Estimated by a model fitted to DFT

[ML-HSE06] polar orthorhombic hafnium(IV) oxide (Pca2_1, No. 29), Nb(Hf)-Be(i) associate (remark: shallow levels aren't counted): transition level above valence band (+3/+2) = 3.47 eV
[estimated HSE06] InGaZnO4 (indium gallium zinc oxide) (P2/m, No. 10), V(Zn)-O(i) associate, atomically ordered alloy (remark: shallow levels aren't counted): transition level above valence band (+1/0) = 0.88 eV
[surrogate r2SCAN] CdTe (F-43m), S migration by the interstitial mechanism, zinc-blende, charge 0: migration barrier = 0.57 eV
[estimated HSE06] HfZrO4 (hafnium zirconate) (Pc, No. 7), P(Hf)-Ta(Zr) associate, atomically ordered alloy (remark: shallow levels aren't counted): transition level above valence band (-1/-2) = 4.83 eV
[ML-estimated HSE06] ZrSiO4 (zirconium(IV) silicate) (I4_1/amd, No. 141), Al(Si)-Y(Zr) associate: binding energy (positive if they attract) (Al_Si(-1) + Y_Zr(-1) → Al_Si–Y_Zr(-2)) = -0.38 eV
[estimated HSE06] hexagonal La2O3 (P-3m1), Ni on La's site next to Y on La's site: binding energy (positive if they attract) (Ni_La(-2) + Y_La(0) → Ni_La–Y_La(-2)) = 0.11 eV
[surrogate HSE06] h-BN (P63/mmc), F on N's site next to interstitial Mn (remark: shallow levels aren't counted): transition level below conduction band (+1/0) = 2.4 eV
[surrogate HSE06] LaAlO3 (R-3c), Pd migration by the interstitial mechanism, rhombohedral, charge +2: migration barrier = 2.3 eV
[surrogate HSE06] beta-gallium sesquioxide, V(O)-Li(i) associate: binding energy (positive if they attract) (Fermi level at mid-gap) = -0.56 eV
[ML-HSE06] zincblende gallium monoarsenide (F-43m, No. 216), Cl(As)-Si(As) associate (remark: shallow levels aren't counted): transition level above valence band (+1/-1) = 1.21 eV
[ML-HSE06] wurtzite AlN (P63mc), Li on Al's site next to W on Al's site: binding energy (positive if they attract) (Li_Al(-1) + W_Al(+2) → Li_Al–W_Al(+1)) = 2.78 eV
[surrogate r2SCAN] 4H-carborundum, vacancy-mediated lanthanum diffusion on the carbon sublattice, q = +1: migration barrier = 5.01 eV
[estimated HSE06] α-quartz silicon(IV) oxide, I(O)-P(Si) associate (remark: shallow levels aren't counted): transition level above valence band (0/-1) = 7.54 eV
[ML-estimated HSE06] diamond-cubic germanium (Fd-3m, No. 227), As(Ge)-Li(i) associate (remark: shallow levels aren't counted): transition level above valence band (+2/0) = 0.56 eV
[ML-predicted HSE06] wurtzite GaN (P63mc), Zn on Ga's site next to interstitial Co (remark: shallow levels aren't counted): transition level above valence band (+2/+1) = 0.53 eV
[estimated HSE06] rutile titanium(IV) oxide (P4_2/mnm, No. 136), B(Ti)-Na(i) associate: binding energy (positive if they attract) (between neutral defects) = 3.33 eV
[ML-estimated HSE06] MgO (magnesium monoxide) (Fm-3m, No. 225), Fe(Mg)-Ge(Mg) associate (remark: shallow levels aren't counted): transition level above valence band (+3/+2) = 2.49 eV
[ML-HSE06] zinc-blende GaP (F-43m), Se on P's site next to interstitial H: binding energy (positive if they attract) (Se_P(+1) + H_i(-1) → Se_P–H_i(0)) = 0.8 eV
[ML-predicted HSE06] zincblende zinc telluride, Fe(Zn)-V(Zn) associate (remark: shallow levels aren't counted): transition level below conduction band (+1/0) = 2.16 eV
[estimated HSE06] c-elemental silicon, Ca(Si)-Sb(Si) associate (remark: shallow levels aren't counted): transition level above valence band (0/-1) = 0.54 eV
[ML-HSE06] C (Fd-3m), S on C's site next to interstitial K: binding energy (positive if they attract) (S_C(-1) + K_i(+1) → S_C–K_i(0)) = 2.46 eV
[ML-HSE06] rutile tin(IV) oxide, migration of the gallium interstitial, q = +1: migration barrier = 0.67 eV
[ML-predicted HSE06] tetragonal zirconium(IV) oxide, migration of the gallium interstitial, q = +1: migration barrier = 1.64 eV
[ML-estimated HSE06] α-quartz germanium(IV) oxide, migration of the sulfur interstitial, q = -2: migration barrier = 0.43 eV